Estimated by a model fitted to DFT

{"formula": "4H-SiC", "sg": "P63mc", "case": "Sr on C's site next to interstitial N", "xc": "ML-HSE", "association energy for EF at midgap (> 0 is attractive) [eV]": 1.67}
{"formula": "rutile SnO2", "sg": "P42/mnm", "case": "Mg on Sn's site next to N on O's site", "xc": "estimated HSE", "association energy for (Mg_Sn-N_O)^{2+} formed from Mg_Sn^{0} + N_O^{2+} (> 0 is attractive) [eV]": 3.76}
{"formula": "polar orthorhombic HfO2", "sg": "Pca2_1, orthorhombic", "case": "arsenic–oxygen defect pair (As_O–O_Hf)", "xc": "ML-estimated HSE", "association energy for (As_O-O_Hf)^{-} formed from As_O^{-} + O_Hf^{0} (> 0 is attractive) [eV]": 2.55}
{"formula": "C", "sg": "Fd-3m", "case": "Be on C's site next to In on C's site", "xc": "ML-predicted HSE", "association energy for EF at the CBM (> 0 is attractive) [eV]": -1.88}
{"formula": "zinc-blende ZnSe", "sg": "F-43m, cubic", "case": "scandium–vacancy defect pair (Sc_Zn–V_Se)", "xc": "surrogate HSE", "association energy for (Sc_Zn-V_Se)^{-} formed from Sc_Zn^{+} + V_Se^{2-} (> 0 is attractive) [eV]": 1.43}
{"formula": "InGaZnO4", "sg": "P2/m, monoclinic", "case": "phosphorus–silicon defect pair (P_In–Si_Ga), ordered arrangement of the alloy atoms", "xc": "estimated HSE", "association energy for EF at the CBM (> 0 is attractive) [eV]": 0.19}
{"formula": "zinc-blende Si0.5Ge0.5", "case": "tin–nitrogen defect pair (Sn_Si–N_i), ordered arrangement of the alloy atoms", "xc": "ML-estimated HSE", "association energy for (Sn_Si-N_i)^{-} formed from Sn_Si^{0} + N_i^{-} (> 0 is attractive) [eV]": 0.07}
{"formula": "alpha-quartz SiO2", "sg": "P3_221, trigonal", "case": "arsenic–niobium defect pair (As_Si–Nb_Si)", "xc": "ML-HSE", "association energy for neutral defects (> 0 is attractive) [eV]": 2.48}
{"formula": "C-type Y2O3", "case": "fluorine–molybdenum defect pair (F_O–Mo_Y)", "xc": "ML-predicted HSE", "association energy for (F_O-Mo_Y)^{3+} formed from F_O^{+} + Mo_Y^{2+} (> 0 is attractive) [eV]": -0.37}
{"formula": "zinc-blende ZnS", "case": "nitrogen–nickel defect pair (N_S–Ni_i)", "xc": "ML-estimated HSE", "association energy for (N_S-Ni_i)^{0} formed from N_S^{-} + Ni_i^{+} (> 0 is attractive) [eV]": 0.97}
{"formula": "monoclinic ZrO2", "sg": "P21/c", "case": "Ga on Zr's site next to interstitial Co", "xc": "surrogate HSE", "association energy for (Ga_Zr-Co_i)^{2+} formed from Ga_Zr^{-} + Co_i^{3+} (> 0 is attractive) [eV]": 1.53}
{"formula": "bixbyite In2O3", "sg": "Ia-3", "case": "Ca on In's site next to a vacancy of In", "xc": "ML-predicted HSE", "association energy for neutral defects (> 0 is attractive) [eV]": 1.42}
{"formula": "Si-I", "case": "pair made of nickel in an interstitial position and vanadium in an interstitial position", "xc": "ML-estimated HSE", "association energy for (Ni_i-vanadium_i)^{0} formed from Ni_i^{0} + vanadium_i^{0} (> 0 is attractive) [eV]": 0.42}
{"formula": "2H-AlN", "case": "gallium–yttrium defect pair (Ga_N–Y_Al)", "xc": "ML-estimated HSE", "association energy for EF at the CBM (> 0 is attractive) [eV]": 0.31}
{"formula": "2H-MoS2", "case": "barium–gallium defect pair (Ba_Mo–Ga_Mo)", "xc": "surrogate HSE", "association energy for (Ba_Mo-Ga_Mo)^{2-} formed from Ba_Mo^{-} + Ga_Mo^{-} (> 0 is attractive) [eV]": 0.97}
{"formula": "zinc-blende InP", "sg": "F-43m", "case": "Cd on In's site next to interstitial K", "xc": "surrogate HSE", "association energy for EF at the VBM (> 0 is attractive) [eV]": 0.45}
{"formula": "rhombohedral perovskite LaAlO3", "case": "phosphorus–tungsten defect pair (P_O–W_La)", "xc": "ML-predicted HSE", "association energy for (P_O-W_La)^{4+} formed from P_O^{+} + W_La^{3+} (> 0 is attractive) [eV]": 0.91}
{"formula": "wurtzite GaN", "case": "pair made of chromium in an interstitial position and vanadium in an interstitial position", "xc": "ML-HSE", "association energy for (Cr_i-vanadium_i)^{3+} formed from Cr_i^{+} + vanadium_i^{2+} (> 0 is attractive) [eV]": -0.07}
{"formula": "theta-Al2O3", "case": "sodium–hydrogen defect pair (Na_Al–H_i)", "xc": "surrogate HSE", "association energy for EF at the CBM (> 0 is attractive) [eV]": -0.7}
{"formula": "2H-WSe2", "sg": "P6_3/mmc, hexagonal", "case": "niobium–silicon defect pair (Nb_W–Si_Se)", "xc": "ML-estimated HSE", "association energy for (Nb_W-Si_Se)^{0} formed from Nb_W^{-} + Si_Se^{0} + h⁺ (> 0 is attractive) [eV]": 0.18}
{"formula": "rock-salt MgO", "case": "gallium–nitrogen defect pair (Ga_Mg–N_i)", "xc": "surrogate HSE", "association energy for (Ga_Mg-N_i)^{4+} formed from Ga_Mg^{+} + N_i^{3+} (> 0 is attractive) [eV]": -0.84}
{"formula": "rutile GeO2", "case": "sulfur–fluorine defect pair (S_O–F_i)", "xc": "ML-predicted HSE", "association energy for (S_O-F_i)^{-} formed from S_O^{0} + F_i^{-} (> 0 is attractive) [eV]": 0.33}
{"formula": "β-Ga2O3", "sg": "C2/m", "case": "Be on Ga's site next to P on Ga's site", "xc": "surrogate HSE", "association energy for EF at the CBM (> 0 is attractive) [eV]": 0.22}
{"formula": "beta-Si3N4", "sg": "P6_3/m, hexagonal", "case": "lithium–silicon defect pair (Li_Si–Si_N)", "xc": "ML-HSE", "association energy for (Li_Si-Si_N)^{3+} formed from Li_Si^{+} + Si_N^{2+} (> 0 is attractive) [eV]": 8.53}
{"formula": "wurtzite ZnO", "sg": "P6_3mc, hexagonal", "case": "fluorine–titanium defect pair (F_O–Ti_Zn)", "xc": "estimated HSE", "association energy for EF at the VBM (> 0 is attractive) [eV]": -1.22}
{"formula": "zinc-blende AlAs", "case": "strontium–beryllium defect pair (Sr_Al–Be_i)", "xc": "ML-estimated HSE", "association energy for EF at the VBM (> 0 is attractive) [eV]": 0.59}
{"formula": "zinc-blende GaP", "sg": "F-43m, cubic", "case": "iron–scandium defect pair (Fe_Ga–Sc_Ga)", "xc": "surrogate HSE", "association energy for (Fe_Ga-Sc_Ga)^{0} formed from Fe_Ga^{0} + Sc_Ga^{0} (> 0 is attractive) [eV]": 0.09}